ML-r²SCAN+rVV10 predicts that a-B17C48H35 (1.984 g/cm3) (remark: a learned potential made the glass) has an energy of formation of 0.22 eV/atom. ML-r²SCAN+rVV10 gives a-Zr17As6Te29Se48 (at.%) (remark: a learned potential made the glass) an energy of formation of -0.44 eV/atom. ML-r²SCAN+rVV10 gives amorphous Si30Se53Ga17 (remark: a learned potential made the glass) an energy of formation of -0.38 eV/atom. ML-r²SCAN+rVV10 predicts that a-Si41As2Se57 (at.%) (remark: a learned potential made the glass) has an energy of formation of -0.32 eV/atom. ML-r²SCAN+rVV10 predicts that amorphous Hf44La29Al27 oxide (remark: a learned potential made the glass) has an energy of formation of -3.64 eV/atom. ML-r²SCAN+rVV10 gives amorphous B36Hf36Al28 oxide (remark: a learned potential made the glass) an energy of formation of -3.18 eV/atom. ML-r²SCAN+rVV10 gives a-Ni28Zr14Si58 (at.%, 2.531 g/cm3) (remark: a learned potential made the glass) an energy of formation of -0.20 eV/atom. ML-r²SCAN+rVV10 gives a-C58H12Si30 (2.236 g/cm3) (remark: a learned potential made the glass) an energy of formation of 0.38 eV/atom. ML-r²SCAN+rVV10 predicts that a-Ga2O3-Al2O3 (molar ratio 84:16) (remark: a learned potential made the glass) has an energy of formation of -2.19 eV/atom. ML-r²SCAN+rVV10 gives a-ZrO2–K2O (82.4 mol% ZrO2, 17.6 mol% K2O) (remark: a learned potential made the glass) an energy of formation of -3.39 eV/atom. ML-r²SCAN+rVV10 predicts that amorphous Ga54Si33W13 oxide (remark: a learned potential made the glass) has an energy of formation of -2.32 eV/atom. ML-r²SCAN+rVV10 gives a-P9C84H7 (at.%, 3.199 g/cm3) (remark: a learned potential made the glass) an energy of formation of 0.56 eV/atom. ML-r²SCAN+rVV10 gives amorphous Ni68Si32 oxide (remark: a learned potential made the glass) an energy of formation of -2.18 eV/atom. ML-r²SCAN+rVV10 gives a-Ti13Si35Te20Se32 (at.%) (remark: a learned potential made the glass) an energy of formation of -0.35 eV/atom. ML-r²SCAN+rVV10 predicts that amorphous Si54Te46 (remark: a learned potential made the glass) has an energy of formation of 0.08 eV/atom. ML-DFT-r2SCAN predicts that amorphous Fe47Co30B14Mo9 (remark: a learned potential made the glass) has an energy of formation of 0.09 eV/atom. ML-r²SCAN+rVV10 predicts that a-Al0.73Si0.17Sc0.1O0.63N0.63 (remark: a learned potential made the glass) has an energy of formation of -2.24 eV/atom. ML-r²SCAN+rVV10 gives amorphous Hf41La38Mo17Y4 oxide (remark: a learned potential made the glass) an energy of formation of -3.49 eV/atom. ML-r²SCAN+rVV10 gives a-Si12Te32Se56 (at.%) (remark: a learned potential made the glass) an energy of formation of -0.08 eV/atom. ML-r²SCAN+rVV10 predicts that a-Si0.91Mg0.09O1.18N0.48 (remark: a learned potential made the glass) has an energy of formation of -2.32 eV/atom. ML-r²SCAN+rVV10 gives a-Al0.55Y0.27Ti0.18O1.08N0.34 (remark: a learned potential made the glass) an energy of formation of -2.95 eV/atom. ML-DFT-r2SCAN predicts that Zr41Hf36Al23 metallic glass (at.%) (remark: a learned potential made the glass) has an energy of formation of -0.10 eV/atom. ML-r²SCAN+rVV10 predicts that a-Si56N25C19 (2.505 g/cm3) (remark: a learned potential made the glass) has an energy of formation of -0.24 eV/atom. ML-DFT-r2SCAN predicts that Co57Mo20Nb17Ge6 metallic glass (at.%) (remark: a learned potential made the glass) has an energy of formation of 0.11 eV/atom. ML-r²SCAN+rVV10 predicts that a-Ga7Ge19Te74 (at.%) (remark: a learned potential made the glass) has an energy of formation of 0.01 eV/atom. ML-r²SCAN+rVV10 gives a-Ta60Te40 (remark: a learned potential made the glass) an energy of formation of -0.13 eV/atom. ML-r²SCAN+rVV10 predicts that a-Zr0.79Hf0.21O1.04N0.64 (remark: a learned potential made the glass) has an energy of formation of -2.88 eV/atom. ML-r²SCAN+rVV10 predicts that a-As33Se37S30 (at.%) (remark: a learned potential made the glass) has an energy of formation of -0.01 eV/atom. ML-r²SCAN+rVV10 predicts that a-Al0.8La0.2O1.09N0.27 (remark: a learned potential made the glass) has an energy of formation of -2.92 eV/atom. ML-DFT-r2SCAN gives Ti52Nb20Si28 metallic glass (at.%) (remark: a learned potential made the glass) an energy of formation of -0.37 eV/atom. ML-r²SCAN+rVV10 gives a-Sn11Sb9Te46S34 (at.%) (remark: a learned potential made the glass) an energy of formation of -0.06 eV/atom. ML-r²SCAN+rVV10 gives amorphous Ca68Zr19Hf13 oxide (remark: a learned potential made the glass) an energy of formation of -3.35 eV/atom.